Machine-learning estimates, not calculations

Q: What does ML-estimated r²SCAN+rVV10 give for a cubic LaMg2(100)/rock-salt magnesium oxide (100) junction (remark: this method failed a lab check: work of separation)?
A: The work of separation W_sep is 0.89 J m⁻².

Task: estimate the ML-estimated r²SCAN+rVV10 result for a tetragonal molybdenum dioxide (001)/cubic Ba3SnO(100) junction.
Answer: work of separation W_sep 1.66 J m⁻²

Task: estimate the ML-estimated r²SCAN+rVV10 result for a hexagonal Pt2B(10-10)/hexagonal perovskite Ba5Nb4O15(0001) junction (remark: this method failed a lab check: work of separation).
Answer: work of separation W_sep 1.16 J m⁻²

Q: What does ML-estimated r²SCAN+rVV10 give for a fluorite thorium dioxide (111)/trigonal selenium(10-10) junction?
A: The work of separation W_sep is 0.38 J m⁻².